Surrogate-model predictions

estimated HSE06 gives substitutional magnesium on the silicon sublattice paired with a sodium interstitial in α-quartz SiO2 [P3221] a binding energy (positive if they attract) (Mg_Si(-1) + Na_i(+1) → Mg_Si–Na_i(0)) of 1.67 eV.
ML-predicted HSE06 predicts that In replacing a C atom next to interstitial Ni in 4H-SiC [P63mc] has a neutral complex dissociation energy of 1.02 eV.
ML-estimated HSE06 predicts that the 1NN complex of As occupying one B site with the B vacancy in cubic BAs [F-43m] has a binding energy at E_F = the valence band's top of 0.89 eV.
ML-predicted HSE06 predicts that Hf occupying one Ga site and the F_Sb substitutional defect on neighbouring sites in zinc-blende GaSb [F-43m] has a charge-conserving binding energy for F_Sb(0) + Hf_Ga(+1) → F_Sb–Hf_Ga(+1) of 0.79 eV.
ML-estimated HSE06 gives an extra O atom between lattice sites next to an interstitial Co atom in 2H-WSe2 a binding energy when E_F lies at mid-gap of 0.24 eV.
surrogate HSE06 predicts that Cu replacing a Hf atom next to a Cu interstitial in polar orthorhombic HfO2 has a binding energy for Cu_Hf(-1) + Cu_i(+2) → Cu_Hf–Cu_i(+1) of 1.42 eV.
ML-predicted HSE06 gives Cl on O's site next to S on O's site in alpha-quartz GeO2 [P3121] a pair binding energy at total charge 0 of 0.28 eV.
ML-predicted HSE06 predicts that a vacant O site paired with Ca on the In sublattice at nearest-neighbour distance in bixbyite In2O3 has a binding energy (positive if they attract) (between neutral defects) of 2.93 eV.
estimated HSE06 predicts that Mg on the Ga site paired with a Be atom at an interstitial site in beta-Ga2O3 [C2/m] has a binding energy (positive if they attract) (Fermi level at the conduction band's bottom) of 0.95 eV.
ML-HSE06 predicts that a nearest-neighbor pair of Si at a Mo site and Al on the Mo site in bulk 2H-MoS2 has a charge-neutral pair binding energy of 0.39 eV.
estimated HSE06 predicts that As on Hf's site next to a vacancy of Hf in HfZrO4 [Pc] (an ordered alloy) has a binding energy of the neutral pair of 2.91 eV.
ML-predicted HSE06 predicts that a nearest-neighbor pair of substitutional sodium on the lanthanum sublattice and lithium at a lanthanum site in hexagonal La2O3 [P-3m1] has a neutral binding energy of 1.07 eV.
ML-HSE06 gives a complex of an interstitial K atom and the Si-on-Ga substitution at nearest-neighbour separation in zinc-blende GaAs [F-43m] a neutral-state association energy of -0.09 eV.
ML-estimated HSE06 gives Be substituting for Ge in the first coordination shell of Ga occupying one Si site in SiGe, ordered as zinc blende (the real alloy is random) a binding energy of the complex formed via Be_Ge(-2) + Ga_Si(-1) → Be_Ge–Ga_Si(-3) of -0.95 eV.
estimated HSE06 gives Zn on the Zr sublattice adjacent to a single C atom replacing O in monoclinic ZrO2 a binding energy associated with C_O(+3) + Zn_Zr(-2) → C_O–Zn_Zr(+1) of 2.82 eV.
ML-HSE06 predicts that the La_Si-Ti_Si complex in β-Si3N4 has a binding energy of the complex formed via La_Si(0) + Ti_Si(0) → La_Si–Ti_Si(0) of 0.37 eV.